{"compound": "hexagonal Zr2N2Se", "space_group": "P6_3/mmc", "system": "S_N", "method": "ML-r²SCAN with HSE06 band edges", "remark": "further charges may be stable", "(+/0) thermodynamic transition level above the valence band edge [eV]": 1.16}
{"compound": "YSrZn", "space_group": "P-62m", "method": "ML-r2SCAN", "electron-phonon resistivity at 300 K [uOhm cm]": 111}
{"compound": "cubic TlY3B", "space_group": "Pm-3m", "method": "ML-r²SCAN, quasi-harmonic to first order", "αV/3 at room temperature (r2SCAN) [10⁻⁶/K]": 9.5}
{"compound": "InAs0.375P0.625–In0.375Ga0.625As heterointerface, pseudomorphic on GaSb(001)", "method": "ML-HSE06 + SOC", "remark": "this method failed a lab check", "valence-band edge of InAs0.375P0.625 above that of In0.375Ga0.625As [eV]": -0.35}